# Neural-network predictions for known or invented materials (not calculations)

With ML-r2SCAN+rVV10, we obtain for C₁₀H₉KF₃N₃O₃S (P-1) a transverse speed of sound of 1.8 km s⁻¹.

With ML-DFT (r2SCAN), we obtain for Ca₂InNbO₆ (C2/m) a transverse speed of sound of 3.9 km s⁻¹.

With ML-DFT (r2SCAN), we obtain for CaH₂O₁₂Sb₄ (P2₁/c) a transverse speed of sound of 3.2 km s⁻¹.

Calculations on CuScSi (I4/mmm) with ML-DFT (r2SCAN) yield a transverse speed of sound of 3.9 km s⁻¹.

With ML-DFT (r2SCAN), we obtain for Ga₄Ir₃Pr₂Ru (P-4m2) a transverse speed of sound of 1.8 km s⁻¹.

Calculations on C₅H₆BiN₃O₂ (Fdd2) with ML-r2SCAN+rVV10 yield a transverse speed of sound of 1.7 km s⁻¹.

Calculations on LaMg₉Zr₂ (Pm-3m) with ML-DFT (r2SCAN) yield a transverse speed of sound of 3.1 km s⁻¹.

With ML-DFT (r2SCAN), we obtain for CdLi₉PrSn₂Tl₃ (R-3m) a transverse speed of sound of 1.9 km s⁻¹.

With ML-DFT (r2SCAN), we obtain for CaF₆NaRh (P4₂nm) a transverse speed of sound of 2.4 km s⁻¹.

With ML-DFT (r2SCAN), we obtain for Y3PdIn3Ge2 (P-62m) a transverse speed of sound of 2.3 km s⁻¹.

Calculations on Ba₆CaMg₇Sn₈ (P-4m2) with ML-DFT (r2SCAN) yield a transverse speed of sound of 2.3 km s⁻¹.

With ML-DFT (r2SCAN), we obtain for Ag₂CuF₆Mg (P2₁/c) a transverse speed of sound of 2.2 km s⁻¹.

With ML-DFT (r2SCAN), we obtain for Ca₂La₃Ru (Immm) a transverse speed of sound of 1.7 km s⁻¹.

Calculations on Co₂Pd (P-3m1) with ML-DFT (r2SCAN) yield a transverse speed of sound of 2.9 km s⁻¹.

With ML-DFT (r2SCAN), we obtain for Ca₄Ge₂LaMg₂NiZn (Pmm2) a transverse speed of sound of 2.7 km s⁻¹.

With ML-r2SCAN+rVV10, we obtain for MgS₃Zr (Pnma) a transverse speed of sound of 3.1 km s⁻¹.